Calculated results with some random noise added

| Crystal | Symmetry | Case | Functional | Remark | Result |
|---|---|---|---|---|---|
| zinc selenide | - | zinc vacancy ($\mathrm{V_{Zn}}$) | approximate HSE06 hybrid DFT | the host may rearrange around v_Zn(+1) | E$_c$ − ε(+/0) 2.2 eV |
| Au | Fm-3m | F migration by the interstitial mechanism, fcc | approximate r2SCAN meta-GGA | - | E$_m$ (3D) 0.11 eV |
| beta-Si3N4 | P63/m | Mg on Si's site next to P on Si's site | approximate HSE06 hybrid DFT | - | binding energy E$_b$ ($\mathrm{Mg_{Si}}$′′ + $\mathrm{P_{Si}}$′ ⇌ ($\mathrm{Mg_{Si}}$-$\mathrm{P_{Si}}$)′′′, positive means attraction) 0.13 eV |
| aluminum nitride | - | $\mathrm{Ru_{i}}$ migration, 2+ charge state | approximate HSE06 hybrid DFT | - | energy barrier for migration within the (0 0 1) plane 3.51 eV |
| monoclinic hafnium oxide | - | complex formed by substitutional indium on the hafnium site and substitutional sulfur on the oxygen site ($\mathrm{In_{Hf}}$–$\mathrm{S_{O}}$) | approximate HSE06 hybrid DFT | a level of In_Hf–S_O may be missing | binding energy E$_b$ ($\mathrm{In_{Hf}}$′ + $\mathrm{S_{O}}^{••••}$ ⇌ ($\mathrm{In_{Hf}}$-$\mathrm{S_{O}}$)$^{•••}$, positive means attraction) 1.89 eV |
| α-quartz SiO2 | P3221 | C on O's site next to F on O's site | approximate HSE06 hybrid DFT | the host may rearrange around C_O–F_O(+3); C_O–F_O(+3) may not be converged | binding energy E$_b$ ($\mathrm{C_{O}}^{••}$ + $\mathrm{F_{O}}^{•}$ ⇌ ($\mathrm{C_{O}}$-$\mathrm{F_{O}}$)$^{•••}$, positive means attraction) -1.26 eV |
| monoclinic zirconia | P2$_1$/c | complex formed by substitutional nitrogen on the oxygen site and substitutional niobium on the zirconium site ($\mathrm{N_{O}}$–$\mathrm{Nb_{Zr}}$) | approximate HSE06 hybrid DFT | - | binding energy E$_b$ (n-type limit, E$_F$ = E$_c$, positive means attraction) -0.05 eV |
| gallium nitride | - | complex formed by substitutional cadmium on the gallium site and substitutional phosphorus on the nitrogen site ($\mathrm{Cd_{Ga}}$–$\mathrm{P_{N}}$) | approximate HSE06 hybrid DFT | Cd_Ga–P_N can rearrange into a lower defect | binding energy E$_b$ ($\mathrm{Cd_{Ga}}^{×}$ + $\mathrm{P_{N}}^{×}$ ⇌ ($\mathrm{Cd_{Ga}}$-$\mathrm{P_{N}}$)$^{×}$, positive means attraction) 0.91 eV |
| beta-gallium oxide | C2/m | complex formed by substitutional carbon on the oxygen site and an oxygen vacancy ($\mathrm{C_{O}}$–$\mathrm{V_{O}}$) | approximate HSE06 hybrid DFT | - | binding energy E$_b$ (neutral pair from neutral constituents, positive means attraction) 0.93 eV |
| diamond cubic Si | Fd-3m | Ge on Si's site next to interstitial Cu | approximate HSE06 hybrid DFT | - | binding energy E$_b$ ($\mathrm{Ge_{Si}}^{×}$ + $\mathrm{Cu_{i}}^{•}$ ⇌ ($\mathrm{Ge_{Si}}$-$\mathrm{Cu_{i}}$)$^{•}$, positive means attraction) -0.08 eV |
| gallium arsenide | - | complex formed by a gallium vacancy and interstitial hydrogen ($\mathrm{V_{Ga}}$–$\mathrm{H_{i}}$) | approximate HSE06 hybrid DFT | v_Ga–H_i can rearrange into a lower defect; v_Ga can rearrange into a lower defect | binding energy E$_b$ ($\mathrm{V_{Ga}}$′′′ + $\mathrm{H_{i}}^{•}$ ⇌ ($\mathrm{V_{Ga}}$-$\mathrm{H_{i}}$)′′, positive means attraction) 2.33 eV |
| h-BN | P63/mmc | Be on B's site next to a vacancy of N | approximate HSE06 hybrid DFT | - | ε(2+/0) − E$_v$ -0.51 eV |